Estimated by a model fitted to DFT

ML-r2SCAN+rVV10 gives cubic SrS(100) covered by tetragonal Hf3Te2(001) (remark: this method failed a lab check: work of separation) an ideal work of separation (W_sep) of 0.3 J/m2. ML-r2SCAN+rVV10 gives the La(001)/LiTaO3(11−20) interface (remark: this method failed a lab check: a work of adhesion's change between two substrates) a separation work of 1.7 J/m2. ML-r2SCAN+rVV10 gives monoclinic BiVO4(010) covered by α-Ti3AlC2(0001) (remark: this method failed a lab check: work of separation) an ideal work of separation (W_sep) of 3.5 J/m2. ML-r2SCAN+rVV10 gives cubic Si(111) covered by cubic Nb3Sn(111) (remark: this method failed a lab check: work of separation) an ideal work of separation (W_sep) of 3.7 J/m2. ML-r2SCAN+rVV10 gives rhombohedral NiTiO3(0001) covered by tetragonal Ta2Ni(110) (remark: this method failed a lab check: work of separation) an ideal work of separation (W_sep) of 3.6 J/m2. ML-r2SCAN+rVV10 predicts that rhombohedral Ca2AsI(0001) covered by hexagonal Nd2O3(01-11) has an ideal work of separation (W_sep) of 0.3 J/m2. ML-r2SCAN+rVV10 predicts that CsCl-type VTc(110) covered by D03 LaMg3(111) has an ideal work of separation (W_sep) of 2.8 J/m2. ML-r2SCAN+rVV10 gives Fm-3m Ag(111) on F-43m BeTe(110) (remark: this method failed a lab check: work of separation) an ideal work of separation (W_sep) of 0.7 J/m2. ML-r2SCAN+rVV10 predicts that orthorhombic KAuO2(001) covered by rhombohedral BaTiF6(11-20) has an ideal work of separation (W_sep) of 0.3 J/m2. ML-r2SCAN+rVV10 gives tetragonal Ba2HfS4(001) covered by polar orthorhombic ZrO2(100) an ideal work of separation (W_sep) of 1 J/m2. ML-r2SCAN+rVV10 predicts that tetragonal Ga2AsP(100) [zincblende (110)] covered by hexagonal K3As(0001) has an ideal work of separation (W_sep) of 0.5 J/m2. ML-r2SCAN+rVV10 gives orthorhombic Pd2B(010) covered by rhombohedral NiS(10-11) an ideal work of separation (W_sep) of 1.7 J/m2. ML-r2SCAN+rVV10 predicts that cubic RbI(100) covered by cubic C(100) has an ideal work of separation (W_sep) of 0.3 J/m2. ML-r2SCAN+rVV10 predicts that monoclinic Pd7Se2(001) covered by orthorhombic Pd7Se4(010) has an ideal work of separation (W_sep) of 2.2 J/m2. ML-r2SCAN+rVV10 predicts that Fd-3m Ti2C(100) on P-42m AgIn5Se8(001) (remark: this method failed a lab check: work of separation) has an ideal work of separation (W_sep) of 2.4 J/m2. ML-r2SCAN+rVV10 predicts that R-3m Ti5Al2C3(0001) on Pnma MoGe2(001) has an ideal work of separation (W_sep) of 3.9 J/m2. ML-r2SCAN+rVV10 gives R-3m Al4C3(0001) on F-43m CuI(111)A an ideal work of separation (W_sep) of 0.4 J/m2. ML-r2SCAN+rVV10 predicts that P21/m Ir4Si5(001) on I-42m Zr3GeO8(101) (remark: this method failed a lab check: work of separation) has an ideal work of separation (W_sep) of 2.2 J/m2. ML-r2SCAN+rVV10 gives I4/mmm WSi2(110) on Cmcm La3TaO7(110) (remark: this method failed a lab check: work of separation) an ideal work of separation (W_sep) of 1.4 J/m2. ML-r2SCAN+rVV10 predicts that Cmcm BaZnOS(010) on R-3m RbLuSe2(10-14) has an ideal work of separation (W_sep) of 0.5 J/m2. ML-r2SCAN+rVV10 gives rhombohedral BiFeO3(11-20) covered by orthorhombic Sr2Ta2O7(010) an ideal work of separation (W_sep) of 1.3 J/m2. ML-r2SCAN+rVV10 gives bcc Cr(100) covered by D03 Fe3Si(100) an ideal work of separation (W_sep) of 4.4 J/m2. ML-r2SCAN+rVV10 predicts that cubic Mo3Si(110) covered by hexagonal V2AlC(0001) has an ideal work of separation (W_sep) of 5 J/m2. ML-r2SCAN+rVV10 predicts that orthorhombic ScAlN2(010) [wurtzite (10-10)] covered by β-Mn-type Mo3Al2C(110) (remark: this method failed a lab check: work of separation) has an ideal work of separation (W_sep) of 3.1 J/m2.